Rough figures, taken from calculations and perturbed at random

formula	symmetry	case	theory	remark	result
monoclinic gallium(III) oxide	-	pair made of a germanium substitutional on gallium and a germanium substitutional on gallium	approximate HSE	-	binding energy of the complex (energy cost of separating the pair) for Fermi level at the host's own trapped hole's level -0.26 eV
zinc blende Si0.5Ge0.5	F-43m, cubic	pair made of a gallium substitutional on silicon and a phosphorus substitutional on silicon, chemically ordered alloy	approximate HSE	Ga_Si–P_Si(0) can rearrange into a lower defect; P_Si(+1) can rearrange into a lower defect	binding energy of the complex (energy cost of separating the pair) for E_F at the CBM 0.13 eV
rock salt magnesium oxide	-	pair made of an aluminum substitutional on magnesium and a scandium substitutional on magnesium	approximate HSE	-	binding energy of the complex (energy cost of separating the pair) for Al_Mg• + Sc_Mg× -> (Al_Mg-Sc_Mg)• -0.1 eV
zinc blende gallium arsenide	-	pair made of a boron substitutional on gallium and a magnesium substitutional on gallium	approximate HSE	-	binding energy of the complex (energy cost of separating the pair) for B_Ga× + Mg_Ga′ -> (B_Ga-Mg_Ga)′ 0.12 eV
diamond-cubic germanium	Fd-3m, cubic	pair made of a lattice vacancy and interstitial lithium	approximate HSE	the atom fills the vacancy	(0/-) defect level above the top of the valence band 0.12 eV
rutile tin dioxide	-	pair made of an aluminum substitutional on tin and a tantalum substitutional on tin	approximate HSE	-	binding energy of the complex (energy cost of separating the pair) for E_F at the VBM -0.26 eV
monoclinic zirconium dioxide	P21/c, monoclinic	pair made of a lanthanum substitutional on zirconium and a titanium substitutional on zirconium	approximate HSE	-	binding energy of the complex (energy cost of separating the pair) for La_Zr× + Ti_Zr× -> (La_Zr-Ti_Zr)× 0.47 eV
wurtzite GaN	P63mc	C on N's site next to Mg on Ga's site	approximate HSE	-	(2+/-) defect level above the top of the valence band 0.97 eV